Estimated by a model fitted to DFT

At the estimated r2SCAN+rVV10 level, HfW<sub>2</sub>(111)/vanadium aluminum carbide (0001) shows an ideal work of separation of 5.69 J m⁻².
According to estimated r2SCAN+rVV10, lanthanum oxybromide (001)/barium magnesium fluoride (010) has an ideal work of separation of 0.36 J m⁻².
According to estimated r2SCAN+rVV10, beryllium selenide (111)A/magnesium chloride (0001) has an ideal work of separation of 0.25 J m⁻².
At the estimated r2SCAN+rVV10 level, beryllium(0001) on a silica(101) (α-cristobalite structure) substrate (remark: this method failed a lab check: a work of adhesion's change between two substrates) shows an ideal work of separation of 0.27 J m⁻².